These calculated values have been blurred a little, so none is exact.

Note that the approximate r2SCAN+rVV10 with HSE06 band edges n-type barrier height for the A15 Nb3Te(100)/orthorhombic Sb2Se3(100) interface (remark: this method failed a lab check: a barrier's change between two metals on one substrate) is -0.21 eV.
For Ge in place of Al or Ga at the interface of Al0.25Ga0.75As on GaAs(001) (1.56×10¹⁴ per cm²), the energy of partitioning from GaAs into Al0.25Ga0.75As at the approximate HSE level of theory is 0.01 eV.
The predicted segregation energy normalized by the number of defects for the rhodium Σ11(113) boundary hosting hydrogen in interstitial void no. 1, using approximate LDA (Quantum ESPRESSO, on a learned potential's structure), is -0.1 eV.
For kesterite Cu2ZnGeTe4(001)/cubic BN(100), we find the approximate r2SCAN+rVV10 with HSE06 band edges valence band offset of the film with respect to the substrate to be 0.97 eV.
This section concerns a solid solution of barium in aluminum at a temperature of 450 K, whose free energy of grain boundary segregation in approximate r²SCAN is about -2.42 eV.
